an ML model of a dielectric-dependent hybrid + spin-orbit coupling gives the BaₓPb₁₋ₓHfO₃ (x = 0.5)/Sr₀.₅Pb₀.₅Hf₀.₇₅Sn₀.₂₅O₃ heterojunction, strained to Sr₀.₅Pb₀.₅HfO₃ (001) (remark: this method failed a lab check) a conduction band step from Ba₀.₅Pb₀.₅HfO₃ to Sr₀.₅Pb₀.₅Hf₀.₇₅Sn₀.₂₅O₃ of 0.21 eV.
an ML model of a dielectric-dependent hybrid + spin-orbit coupling gives Sr0.5Pb0.5HfO3/K0.5Na0.5NbO3 on BaSn0.5Ge0.5O3(001) (remark: this method failed a lab check) a conduction band step from Sr₀.₅Pb₀.₅HfO₃ to K₀.₅Na₀.₅NbO₃ of -1.89 eV.
an ML model of a dielectric-dependent hybrid + spin-orbit coupling gives the β-AlₓIn₁₋ₓGaO₃ (x = 0.75)/β-Al₁.₂₅In₀.₅Ga₀.₂₅O₃ heterojunction, strained to β-Al₀.₅Ga₁.₅O₃ (2̄01) (remark: this method failed a lab check) a conduction band step from β-Al₀.₇₅In₀.₂₅GaO₃ to β-Al₁.₂₅In₀.₅Ga₀.₂₅O₃ of 0.08 eV.
an ML model of a dielectric-dependent hybrid + spin-orbit coupling predicts that the β-Al₀.₂₅In₀.₂₅Ga₁.₅O₃/β-(AlₓGa₁₋ₓ)₂O₃ (x = 0.625) heterojunction, strained to β-In₀.₅Ga₁.₅O₃ (010) (remark: this method failed a lab check) has a conduction band step from β-Al₀.₂₅In₀.₂₅Ga₁.₅O₃ to β-Al₁.₂₅Ga₀.₇₅O₃ of 1.11 eV.
an ML model of a dielectric-dependent hybrid + spin-orbit coupling gives the KTaₓNb₁₋ₓO₃ (x = 0.75)/PbSnₓTi₁₋ₓO₃ (x = 0.5) heterojunction, strained to BaSn₀.₅Ti₀.₅O₃ (001) (remark: this method failed a lab check) a conduction band step from KTa₀.₇₅Nb₀.₂₅O₃ to PbSn₀.₅Ti₀.₅O₃ of 0.56 eV.
an ML model of a dielectric-dependent hybrid + spin-orbit coupling gives the KTaₓNb₁₋ₓO₃ (x = 0.75)/BaHfₓSn₁₋ₓO₃ (x = 0.25) heterojunction, strained to PbTiO₃ (001) (remark: this method failed a lab check) a conduction band step from KTa₀.₇₅Nb₀.₂₅O₃ to BaHf₀.₂₅Sn₀.₇₅O₃ of 1.29 eV.
an ML model of a dielectric-dependent hybrid + spin-orbit coupling predicts that the NaTaO₃/NaTaₓSb₁₋ₓO₃ (x = 0.5) heterojunction, strained to Ba₀.₅Pb₀.₅TiO₃ (001) (remark: this method failed a lab check) has a conduction band step from NaTaO₃ to NaTa₀.₅Sb₀.₅O₃ of 0.38 eV.
an ML model of a dielectric-dependent hybrid + spin-orbit coupling predicts that the Sr₀.₅Ca₀.₅Zr₀.₅Ti₀.₅O₃/Sr₀.₅Pb₀.₅Sn₀.₅Ti₀.₅O₃ heterojunction, strained to BiInO₃ (001) (remark: this method failed a lab check) has a conduction band step from Sr₀.₅Ca₀.₅Zr₀.₅Ti₀.₅O₃ to Sr₀.₅Pb₀.₅Sn₀.₅Ti₀.₅O₃ of 0.03 eV.
an ML model of a dielectric-dependent hybrid + spin-orbit coupling gives the BaSnO₃/Sr₀.₅Pb₀.₅Hf₀.₅Ti₀.₅O₃ heterojunction, strained to AgNbO₃ (001) (remark: this method failed a lab check) a conduction band step from BaSnO₃ to Sr₀.₅Pb₀.₅Hf₀.₅Ti₀.₅O₃ of 1.39 eV.
an ML model of a dielectric-dependent hybrid + spin-orbit coupling predicts that the β-Al₀.₅In₀.₂₅Ga₁.₂₅O₃/β-Al₁.₂₅In₀.₂₅Ga₀.₅O₃ heterojunction, strained to β-Al₀.₅Ga₁.₅O₃ (2̄01) (remark: this method failed a lab check) has a conduction band step from β-Al₀.₅In₀.₂₅Ga₁.₂₅O₃ to β-Al₁.₂₅In₀.₂₅Ga₀.₅O₃ of 0.51 eV.
an ML model of a dielectric-dependent hybrid + spin-orbit coupling gives the NaNbO₃/KₓAg₁₋ₓTaO₃ (x = 0.5) heterojunction, strained to NaNbO₃ (001) (remark: this method failed a lab check) a conduction band step from NaNbO₃ to K₀.₅Ag₀.₅TaO₃ of 0.40 eV.
an ML model of a dielectric-dependent hybrid + spin-orbit coupling gives NaSbO3/KTa0.75Nb0.25O3 on PbTiO3(001) (remark: this method failed a lab check) a conduction band step from NaSbO₃ to KTa₀.₇₅Nb₀.₂₅O₃ of 0.89 eV.